Machine-learning estimates for real and hypothetical materials (not first-principles results)

cubic BeSe in Fm-3m | ML-HSE06+D3 | formation energy -0.42 eV/atom
orthorhombic Sr2Mn4TeWO12 in Imm2 | ML-r2SCAN+U | formation energy -2.26 eV/atom
orthorhombic Al2SbTe3 in Immm | ML-r2SCAN+rVV10 | formation energy -0.22 eV/atom
monoclinic Pa3O5 in Cc | ML-r²SCAN | formation energy -3.55 eV/atom